About these data: all values are estimated by a machine-learned model of the named method and are neither calculated nor measured. Some random noise has been added.

The ML-HSE06 data give the incremental interstitial binding energy for a single Nb interstitial attached to the vacancy-centred Te2V cluster in silicon (remark: all defects neutral) as 1.9 eV.
Turning to Au(111) bonded to SrO-ended SrTiO3(001) (cubic perovskite structure) with a sheet density of 1.2e15 Al atoms per cm² in between (remark: not checked against measurements), the ML-r2SCAN relaxed work of separation amounts to about 1.1 J/m2.
With the ML-HSE06 functional, the total cluster binding energy for the C2Ge2V cluster in silicon (remark: all defects neutral) works out to 2.3 eV.
As for the Sb_Ge substitutional defect and the Ni interstitial in adjacent positions in the Ge lattice, the complex binding energy (sum of the two neutral formation energies minus that of the neutral pair) with ML-HSE06 comes out at about 0.6 eV.
Here the segregation energy for the TaGe2/Ge(110) heterointerface hosting the Mg-on-Ge substitution (remark: an idealized interface) is given by ML-r2SCAN as -1.53 eV.
Turning to an interface between Pb and Si(001) containing an interstitial H atom (remark: an idealized interface), the ML-r2SCAN solute segregation energy (energy with the dopant at its preferred interface site less that with it in the semiconductor) amounts to -0.37 eV.
ML-HSE06 binding energy (drop in energy from two distant neutral defects to one neutral pair) for the 1NN complex of an extra W atom between lattice sites with a single Ca atom replacing Ge in Ge (Fd-3m): about 1.9 eV.
Entry for aluminium diboride-type ScB2(10-11) coated with Au(001), with O at an areal density of 4.3 nm^-2 at the boundary (remark: not checked against measurements): ML-r2SCAN relaxed separation energy per unit area = 1.3 J/m².
The ML-r2SCAN functional places the work of separation (relaxed, with the impurity staying on whichever surface gives the lower energy) for the Cd(0001)/polar orthorhombic hafnia-type HfO2(110) interface with Si at 6.2 atoms per nm² (remark: not checked against measurements) at 0.6 J/m².
Within the ML-HSE06 approximation, the pair binding energy (neutral charge states, negative if unbound) for the nearest-neighbour pair of Ta at a site normally held by Ge and the Ru_i defect in germanium takes the value 1.9 eV.
For the binding energy of the added interstitial for the defect in germanium made by adding interstitial N to a vacant site bordered by two Sn in substitutional positions (remark: all defects neutral), the ML-HSE06 value is about 3.09 eV.
For the binding energy (drop in energy from two distant neutral defects to one neutral pair) of Si containing W at an interstitial site and the Be_Si substitutional defect as nearest neighbours, ML-HSE06 yields about 2.14 eV.
Going by ML-r2SCAN+rVV10, the relaxed separation energy per unit area for the Cu(111)-on-Nb-ended aluminium diboride-type NbB2(0001) interface carrying 1.3e15 O atoms per square centimetre (remark: this method has passed no lab check, and failed one on pairs that react) should be about 1.2 J/m2.
ML-HSE06 predicts the neutral binding energy (referenced to the two isolated neutral defects, positive if pairing is favoured) for a complex of the Ge vacancy and Ru occupying one Ge site at nearest-neighbour separation in SiGe, ordered as zinc blende (the real alloy is random) to be 2.0 eV.
